Estimates, from a fitted model

Columns: ML-estimated elastic stiffness constant C12 [GPa]; ML-estimated linear thermal expansion coefficient [10⁻⁶/K]; ML-estimated atomic volume [Å³]
NbVS is 116 9 15.05
EuSF is 57 14 17.61
MnNiZn is 88 16 13.04
Ta₂O₃ is 125 5.8 12.56
Ge₂Pd₂Ni (I4/mmm, tetragonal) is 128 14 14.44
V₀.₉BiW₀.₁Se₄ is 25.7 15 24.6
GdTa₂B₂C is 104 6.2 13.02
Ti₀.₄Ni₄.₆Ge₂ is 142 14 11.96
Mo₃Sb₅.₈₃Te₁.₁₇ is 74 11 22.5
Mn₂Ge is 74 17 13.61
SrNi₇Ge₄ is 87 13 13.88
VGe is 62 12 14.52
Sm₂Si₃Au is 66 11 20.4
ZrTa (Fm-3m) is 101 6.5 20.5
AlFeCu2 is 120 16 12.45
HoCu2CCo2 is 106 11 12.94
Sc₃Si is 49.0 11 21.1
NiH₂ is 104 15 5.85
Ag₀.₄₈Te₀.₅₂ is 31.7 22 25.7
Tb₄IrO₈ is 118 7.7 13.09
CuH2 is 51 20 7.43
VAsO4 is 49.1 13 12.05
Re₃Sb₇ is 76 9 21.9